Predictions of a model fitted to DFT for possibly hypothetical materials

At the ML-DFT-r2SCAN level, Ru2Si on GaN(10-10) shows an interface energy of 1.88 J/m². According to ML-DFT-r2SCAN, Ag3Sn on AlN(000-1) has an interface energy of 1.82 J/m². According to ML-DFT-r2SCAN, a ScPt3/O-terminated diamond (100) Schottky junction has an interface energy of -2.36 J/m². At the ML-DFT-r2SCAN level, a TiIr3/BAs (001) Schottky junction shows an interface energy of 1.19 J/m².